Values estimated by a neural network for known or invented materials (not first-principles results)

ML-r²SCAN, with HSE06's ε∞ predicts that BaBe2(PO4)2 (P-3, trigonal) has a static dielectric constant of 7.6.

ML-B3LYP predicts that La7Ag8GaO16 (Cm, monoclinic) has a static dielectric constant of 12.1.

ML-r²SCAN and r²SCAN+rVV10 gives Mg4TeSe2S (I-42m, tetragonal) a static dielectric constant of 6.8.

ML-r²SCAN+U and HSE06 predicts that Na3CoS3 (P-1) has a static dielectric constant of 9.1.

ML-r²SCAN predicts that RbYGeO4 (Pnma) has a static dielectric constant of 9.4.

ML-r²SCAN+U and HSE06 predicts that Pb2Ti5O12 (P21/m) has a static dielectric constant of 42.3.

ML-PBEsol+U gives FeTe(BO3)2 (R-3, rhombohedral) a static dielectric constant of 16.0.

ML-r²SCAN+U and HSE06 gives Na5V3F14 (Cccm, orthorhombic) a static dielectric constant of 6.7.

ML-r²SCAN+U, with HSE06's ε∞ predicts that Ca2MnWO6 (R3, rhombohedral) has a static dielectric constant of 21.5.

ML-HSEsol predicts that NaSr4SiS4 (P-42m, tetragonal) has a static dielectric constant of 11.2.

ML-PBEsol+U gives Fr4Ta4TeSe3O24 (R3, rhombohedral) a static dielectric constant of 21.9.

ML-r²SCANh gives Rb2BaCd2Se4 (C2/m, monoclinic) a static dielectric constant of 10.3.

ML-r²SCAN+U and HSE06 predicts that Cs2TlFeF6 (Fm-3m, cubic) has a static dielectric constant of 12.2.

ML-r²SCAN gives Rb2FeSe2 (Cmc2_1, orthorhombic) a static dielectric constant of 8.0.

ML-r²SCANh predicts that Sc2WO6 (P42/mnm) has a static dielectric constant of 33.0.

ML-r²SCAN gives Al6As3RuO15 (P2) a static dielectric constant of 8.8.